Machine-learning estimates, not calculations

Crystal & System & Theory & Result \\
\hline
quartz-type GeO2 & Sn in place of one Ge atom next to Ti replacing a Ge atom & surrogate HSE06 & neutral binding energy -0.02 eV \\
beta-SiC & vacant C site next to Sn substituting for C & estimated HSE06 & reaction energy gain for Sn_C(0) + v_C(0) → Sn_C–v_C(0) 2.36 eV \\
alpha-quartz SiO2 & substitutional Fe on the Si site and Y occupying one Si site side by side & ML-HSE06 & binding energy evaluated at the conduction band's bottom -0.95 eV \\
wurtzite AlN & nearest-neighbour configuration of the Zr_Al substitutional defect and Te substituting for N & ML-estimated HSE06 & neutral-state association energy 1.63 eV \\
monoclinic HfO2 & nearest-neighbor pair of lutetium in place of one hafnium atom and lithium substituting for hafnium & ML-estimated HSE06 & binding energy of the pair in charge state -4 -0.5 eV \\
bixbyite In2O3 & C atom occupying an O site next to a Ca atom occupying an In site & surrogate HSE06 & binding energy for C_O(+4) + Ca_In(-1) → C_O–Ca_In(+3) 1.85 eV \\
β-Ga2O3 & nearest-neighbor pair of interstitial Li and B at a Ga site & surrogate HSE06 & energy lowering upon pairing, B_Ga(0) + Li_i(+1) → B_Ga–Li_i(+1) 0.5 eV \\
hafnon, HfSiO4 & fluorine substituting for oxygen paired with phosphorus at a silicon site & ML-HSE06 & complex binding energy, F_O(-1) + P_Si(+1) → F_O–P_Si(0) 1.82 eV \\
silicon & first-neighbour pair formed by the Li_i defect and substitutional Te on the Si site & estimated HSE06 & fixed-charge binding energy for Te_Si(0) + Li_i(+1) → Te_Si–Li_i(+1) 0.43 eV \\
2H-WSe2 & Be-on-W substitution paired with La on the W sublattice at nearest-neighbour distance & estimated HSE06 & binding energy (positive if they attract) (between neutral defects) 1.88 eV \\
wurtzite GaN & substitutional rhenium on the gallium sublattice beside oxygen at a nitrogen site & estimated HSE06 & pair binding energy (O_N(+1) + Re_Ga(+3) → O_N–Re_Ga(+4)) -2.1 eV \\
alpha-BeO & Cu on Be's site next to Sc on Be's site & surrogate HSE06 & energy gain upon Cu_Be(-1) + Sc_Be(+1) → Cu_Be–Sc_Be(0) 0.92 eV \\